Surrogate-model predictions

ML-estimated r2SCAN+rVV10 gives bismuth oxybromide (001) [P4/nmm] with a Zr5Te4(110) [I4/m] overlayer (remark: this method failed a lab check: work of separation) an interface separation energy of 0.58 J/m2. ML-estimated r2SCAN+rVV10 gives magnesium fluoride (100) [P42/mnm] with an iron monosilicide (110) [P213] overlayer an interface separation energy of 0.38 J/m2. ML-estimated r2SCAN+rVV10 predicts that HfRu(100) [Pm-3m] with a VRh3(100) [Pm-3m] overlayer has an interface separation energy of 5.33 J/m2. ML-estimated r2SCAN+rVV10 predicts that potassium magnesium fluoride (100) [Pm-3m] with a Pt3Si(11-1) [C2/m] overlayer (remark: this method failed a lab check: work of separation) has an interface separation energy of 0.58 J/m2. ML-estimated r2SCAN+rVV10 gives P6222 TaGe2(0001) on I4/mcm Mo5Ge3(110) an interface separation energy of 3.64 J/m2. ML-estimated r2SCAN+rVV10 gives Cmcm TiSi2(010) on P-3m1 TiSe2(0001) an interface separation energy of 1.53 J/m2. ML-estimated r2SCAN+rVV10 gives tantalum(100) [Im-3m] with a silver(110) [Fm-3m] overlayer an interface separation energy of 3.24 J/m2. ML-estimated r2SCAN+rVV10 gives AlGaN2(100) [Pmc21] [wurtzite (11-20)] with a Cu3Al(001) [Pmmn] overlayer (remark: this method failed a lab check: work of separation) an interface separation energy of 1.7 J/m2. ML-estimated r2SCAN+rVV10 predicts that LiC(101) [Immm] with an indium antimonide (110) [F-43m] overlayer has an interface separation energy of 0.26 J/m2. ML-estimated r2SCAN+rVV10 gives PrCd(100) [Pm-3m] with a Co2MnSi(110) [Fm-3m] overlayer an interface separation energy of 3.2 J/m2. ML-estimated r2SCAN+rVV10 predicts that trichromium silicide (100) [Pm-3n] with a pentavanadium trisilicide (100) [I4/mcm] overlayer has an interface separation energy of 5.41 J/m2. ML-estimated r2SCAN+rVV10 gives Pm-3m LuPd(100) on P-3m1 ZrSe2(0001) (remark: this method failed a lab check: work of separation) an interface separation energy of 2.19 J/m2.